ML estimates for possibly hypothetical materials (not simulated directly).

ML-r2SCAN gives cesium hafnium nitride (CsHf2N3) (space group P6_3/mmc) a bulk modulus K of 142 GPa. ML-PBEsol gives Pd2AlBi intermetallic (space group P4/nmm) a bulk modulus K of 79 GPa.